Estimated by a model fitted to DFT

Formula; Functional; Remark; Work of separation [J/m²]
body-centered tetragonal In (001)/cubic BaNbO3 (100) junction; surrogate r²SCAN+rVV10; -; 1
P42/mnm SnO2(110) on Pnma GeS(100); surrogate r²SCAN+rVV10; -; 0.65
Pnnm NiSb2(010) on Pna21 ZnSiN2(100); surrogate r²SCAN+rVV10; this method failed a lab check: work of separation; 1.11
hcp Er (0001)/cubic AlSb (110) junction; surrogate r²SCAN+rVV10; this method failed a lab check: work of separation; 2.12
P63/mmc Cr2AlC(0001) on P63/mmc Ti(10-11); surrogate r²SCAN+rVV10; -; 5.13
hexagonal Mg (10-11)/tetragonal YSi2 (101) junction; surrogate r²SCAN+rVV10; -; 1.43
Fm-3m Al(110) on P63mc MoN(11-20); surrogate r²SCAN+rVV10; -; 3.3
Be (0001)/Zr-ended SrZrO3 (101); surrogate r²SCAN+rVV10; this method failed a lab check: a work of adhesion's change between two substrates; 1.32
L12 NbIr3 (111)/hexagonal AlN (11-20) junction; surrogate r²SCAN+rVV10; this method failed a lab check: work of separation; 2.88
Pm-3m TbHg(100) on P63/mmc Cd(10-10); surrogate r²SCAN+rVV10; -; 2
monoclinic HfS3 (001)/tetragonal Ba3SiO5 (001) junction; surrogate r²SCAN+rVV10; -; 0.44
cubic Pd13Te3 (111)/trigonal CaMg2Sb2 (0001) junction; surrogate r²SCAN+rVV10; this method failed a lab check: work of separation; 2.46
I4/mmm NbPd3(112) on P6222 NbGe2(0001); surrogate r²SCAN+rVV10; -; 3.84
D8m V5Si3 (100)/NaCl-type NdSb (100) junction; surrogate r²SCAN+rVV10; -; 2.43
rutile RuO2 (100)/orthorhombic MgTe2O5 (110) junction; surrogate r²SCAN+rVV10; this method failed a lab check: work of separation; 0.66
orthorhombic Cu3Sn (001)/L12 VRh3 (100) junction; surrogate r²SCAN+rVV10; -; 3.62
Pm-3m LaMg(100) on R-3m Ba2NF(0001); surrogate r²SCAN+rVV10; this method failed a lab check: work of separation; 0.93
orthorhombic As2O5 (101)/rhombohedral InF3 (0001) junction; surrogate r²SCAN+rVV10; -; 0.56
P4/mbm Hf3Si2(111) on Cmcm CaTi2O4(010); surrogate r²SCAN+rVV10; -; 2.52
cubic LaPb3 (100)/B27-TiB (001) junction; surrogate r²SCAN+rVV10; -; 2.29
tetragonal CuAl2 (110)/hexagonal Be (0001) junction; surrogate r²SCAN+rVV10; -; 2.19
cubic Co2MnSi (111)/tetragonal BaCu2O2 (001) junction; surrogate r²SCAN+rVV10; this method failed a lab check: work of separation; 1.9
cubic BN (110)/orthorhombic MgGeN2 (010) junction; surrogate r²SCAN+rVV10; -; 1.34
hexagonal BN (0001)/cubic Rb2Se (111) junction; surrogate r²SCAN+rVV10; -; 0.21
Pnnm InS(100) on Fd-3m Si(100); surrogate r²SCAN+rVV10; -; 1.63
orthorhombic YSi (001)/tetragonal Hf2Ge (101) junction; surrogate r²SCAN+rVV10; -; 2.37
monoclinic Nb2O5 (001)/triclinic Te3SeO8 (001) junction; surrogate r²SCAN+rVV10; -; 0.74
cubic PtSn2 (110)/α-W (110) junction; surrogate r²SCAN+rVV10; -; 3.32
orthorhombic Ag3Sn (021)/B2 TiRe (100) junction; surrogate r²SCAN+rVV10; -; 3.46
V (110)/LaInO3 (010); surrogate r²SCAN+rVV10; this method failed a lab check: a work of adhesion's change between two substrates; 3.91
V (110)/B-ended HfB2 (0001); surrogate r²SCAN+rVV10; this method has passed no lab check, and failed one on pairs that react; 6.69
Cu (001)/NaTaO3 (010); surrogate r²SCAN+rVV10; this method failed a lab check: a work of adhesion's change between two substrates; 0.66